Estimated by a model fitted to DFT

formula  space group  system  method  remark  result
zinc-blende BAs  -  Lu<sub>B</sub>-C<sub>As</sub> associate  surrogate HSE06  shallow levels aren't counted  transition level below conduction band (0/-1) 1.61 eV
sinoite (Si<sub>2</sub>N<sub>2</sub>O)  -  Zr<sub>Si</sub>-C<sub>N</sub> associate  surrogate HSE06  shallow levels aren't counted  transition level below conduction band (0/-1) 4.11 eV
monoclinic HfO2  P21/c  Be on Hf's site next to Y on Hf's site  estimated HSE06  shallow levels aren't counted  transition level below conduction band (+2/+1) 5.51 eV
baddeleyite (ZrO<sub>2</sub>)  -  Zr<sub>i</sub>-Cu<sub>i</sub> associate  ML-estimated HSE06  shallow levels aren't counted  transition level below conduction band (+4/+3) 2.1 eV
wurtzite GaN  P63mc  Br on N's site next to interstitial N  estimated HSE06  shallow levels aren't counted  transition level below conduction band (+2/+1) 2.68 eV
wurtzite AlN  P6<sub>3</sub>mc  V<sub>Al</sub>-Fe<sub>Al</sub> associate  estimated HSE06  shallow levels aren't counted  transition level below conduction band (-1/-2) 3.22 eV
InGaZnO4  P2/m  Zr on In's site next to a vacancy of O, an ordered alloy  ML-estimated HSE06  shallow levels aren't counted  transition level below conduction band (+3/+1) 0.56 eV
hafnon (HfSiO<sub>4</sub>)  -  V<sub>Hf</sub>-In<sub>Si</sub> associate  ML-estimated HSE06  shallow levels aren't counted  transition level below conduction band (-4/-5) 4.25 eV
anatase TiO2  I41/amd  La on Ti's site next to a vacancy of Ti  surrogate HSE06  shallow levels aren't counted  transition level below conduction band (0/-1) 2.34 eV
diamond cubic Si  Fd-3m  fluorine interstitial defect paired with a substitutional vanadium dopant  ML-predicted HSE06  shallow levels aren't counted  transition level below conduction band (+2/+1) 0.95 eV
HfZrO4  Pc  C on Hf's site next to N on O's site, an ordered alloy  ML-estimated HSE06  shallow levels aren't counted  transition level below conduction band (+5/+4) 4.18 eV
cubic diamond (C)  -  V<sub>C</sub>-B<sub>C</sub> associate  ML-HSE06  shallow levels aren't counted  transition level below conduction band (0/-1) 3.74 eV
bixbyite Y<sub>2</sub>O<sub>3</sub>  -  N<sub>O</sub>-As<sub>O</sub> associate  estimated HSE06  shallow levels aren't counted  transition level below conduction band (+4/+2) 3.94 eV
zircon-type ZrSiO<sub>4</sub>  -  As<sub>Si</sub>-Ag<sub>Si</sub> associate  ML-predicted HSE06  shallow levels aren't counted  transition level below conduction band (-1/-2) 3.94 eV
β-Si<sub>3</sub>N<sub>4</sub>  -  Mn<sub>Si</sub>-Mg<sub>Si</sub> associate  ML-predicted HSE06  shallow levels aren't counted  transition level below conduction band (-2/-3) 2.33 eV
hexagonal La2O3  P-3m1  Hf on La's site next to Nb on La's site  ML-predicted HSE06  shallow levels aren't counted  transition level below conduction band (+1/-1) 0.53 eV
theta-Al<sub>2</sub>O<sub>3</sub>  C2/m  Si<sub>Al</sub>-Cl<sub>O</sub> associate  ML-estimated HSE06  shallow levels aren't counted  transition level below conduction band (+2/0) 1.5 eV
fluorite CaF<sub>2</sub>  -  Si<sub>Ca</sub>-B<sub>Ca</sub> associate  ML-HSE06  shallow levels aren't counted  transition level below conduction band (-2/-3) 0.59 eV
zinc-blende GaAs  F-43m  vacancy of As next to interstitial Li  ML-estimated HSE06  shallow levels aren't counted  transition level below conduction band (0/-2) 0.11 eV
bixbyite In<sub>2</sub>O<sub>3</sub>  Ia-3  Be<sub>i</sub>-V<sub>In</sub> associate  ML-estimated HSE06  shallow levels aren't counted  transition level below conduction band (0/-1) 1.39 eV
ZnTe  F-43m  F on Te's site next to Ge on Zn's site  estimated HSE06  shallow levels aren't counted  transition level below conduction band (+3/+1) 2.02 eV
rhombohedral LaAlO<sub>3</sub>  R-3c  Mn<sub>i</sub>-Si<sub>Al</sub> associate  surrogate HSE06  shallow levels aren't counted  transition level below conduction band (+2/+1) 1.85 eV
4H-SiC  P63mc  C on Si's site next to interstitial Ni  surrogate HSE06  shallow levels aren't counted  transition level below conduction band (+1/0) 1.92 eV
cubic CdTe  -  vanadium interstitial defect paired with phosphorus replacing tellurium  surrogate HSE06  shallow levels aren't counted  transition level below conduction band (+1/0) 0.73 eV
alpha-quartz SiO<sub>2</sub>  P3<sub>2</sub>21  C<sub>i</sub>-Ca<sub>Si</sub> associate  ML-HSE06  shallow levels aren't counted  transition level below conduction band (+1/0) 4.91 eV
ceria (CeO2)  Fm-3m  Be on Ce's site next to interstitial Cu  ML-HSE06  shallow levels aren't counted  transition level below conduction band (-1/-2) 0.24 eV